glassy Se0.71As0.21Sn0.08 | ML-r2SCAN with HSE06's shift (remark: a learned potential made the glass; this method failed a lab check) | predicted Tauc gap: 1.41 eV
glassy SiZrOx (Si:Zr = 85:15) | ML-r2SCAN with HSE06's shift (remark: a learned potential made the glass; this method failed a lab check) | predicted Tauc gap: 6.13 eV
glassy silicon yttrium aluminum oxynitride (Si0.76Y0.17Al0.07O0.999N0.587) | ML-r2SCAN with HSE06's shift (remark: a learned potential made the glass; this method failed a lab check) | predicted Tauc gap: 4.99 eV
amorphous Ge18Sb5Se56Te21 | ML-r2SCAN with HSE06's shift (remark: a learned potential made the glass; this method failed a lab check) | predicted Tauc gap: 1.25 eV
glassy aluminum silicon oxynitride (Al0.57Si0.43O1.269N0.298) | ML-r2SCAN with HSE06's shift (remark: a learned potential made the glass; this method failed a lab check) | predicted Tauc gap: 5.56 eV
glassy Ge0.4Te0.33Ga0.17In0.1 | ML-r2SCAN with HSE06's shift (remark: a learned potential made the glass; this method failed a lab check) | predicted Tauc gap: 0.44 eV
glassy zirconium hafnium aluminum oxynitride (Zr0.43Hf0.32Al0.25O1.659N0.144) | ML-r2SCAN with HSE06's shift (remark: a learned potential made the glass; this method failed a lab check) | predicted Tauc gap: 4.36 eV
glassy hafnium aluminum oxynitride (Hf0.73Al0.27O1.243N0.414) | ML-r2SCAN with HSE06's shift (remark: a learned potential made the glass; this method failed a lab check) | predicted Tauc gap: 3.95 eV
amorphous Ge40S47Se13 | ML-r2SCAN with HSE06's shift (remark: a learned potential made the glass; this method failed a lab check) | predicted Tauc gap: 1.70 eV
amorphous Mn82Si10La8 oxide | ML-r2SCAN with HSE06's shift (remark: a learned potential made the glass; this method failed a lab check) | predicted Tauc gap: 3.68 eV
glassy Hf0.43La0.4Pb0.17O1.63 | ML-r2SCAN with HSE06's shift (remark: a learned potential made the glass; this method failed a lab check) | predicted Tauc gap: 3.74 eV
glassy B0.83Sr0.17O1.42 | ML-r2SCAN with HSE06's shift (remark: a learned potential made the glass; this method failed a lab check) | predicted Tauc gap: 7.09 eV
glassy zirconium oxynitride (ZrO1.825N0.117) | ML-r2SCAN with HSE06's shift (remark: a learned potential made the glass; this method failed a lab check) | predicted Tauc gap: 4.19 eV
amorphous Si43Y32Al25 oxynitride with 30% N | ML-r2SCAN with HSE06's shift (remark: a learned potential made the glass; this method failed a lab check) | predicted Tauc gap: 4.79 eV
amorphous B70La27Y3 oxide | ML-r2SCAN with HSE06's shift (remark: a learned potential made the glass; this method failed a lab check) | predicted Tauc gap: 6.58 eV
amorphous Sn59Si23B18 oxide | ML-r2SCAN with HSE06's shift (remark: a learned potential made the glass; this method failed a lab check) | predicted Tauc gap: 3.16 eV
glassy Ge0.33S0.26Se0.21Te0.2 | ML-r2SCAN with HSE06's shift (remark: a learned potential made the glass; this method failed a lab check) | predicted Tauc gap: 1.13 eV
amorphous Zr79Ta11La10 oxide | ML-r2SCAN with HSE06's shift (remark: a learned potential made the glass; this method failed a lab check) | predicted Tauc gap: 5.02 eV
glassy silicon aluminum oxynitride (Si0.73Al0.27O0.746N0.746) | ML-r2SCAN with HSE06's shift (remark: a learned potential made the glass; this method failed a lab check) | predicted Tauc gap: 5.18 eV
amorphous Ta87Al8Hf5 oxide | ML-r2SCAN with HSE06's shift (remark: a learned potential made the glass; this method failed a lab check) | predicted Tauc gap: 4.72 eV
amorphous Zn61Ge21Ni18 oxide | ML-r2SCAN with HSE06's shift (remark: a learned potential made the glass; this method failed a lab check) | predicted Tauc gap: 2.85 eV
glassy Ag-Se (50 at.% Se, balance Ag) | ML-r2SCAN with HSE06's shift (remark: a learned potential made the glass; this method failed a lab check) | predicted Tauc gap: 1.04 eV
amorphous Sn63Ag24Zn13 oxide | ML-r2SCAN with HSE06's shift (remark: a learned potential made the glass; this method failed a lab check) | predicted Tauc gap: 1.95 eV
glassy Zr0.66Te0.3Si0.04Ox | ML-r2SCAN with HSE06's shift (remark: a learned potential made the glass; this method failed a lab check) | predicted Tauc gap: 4.12 eV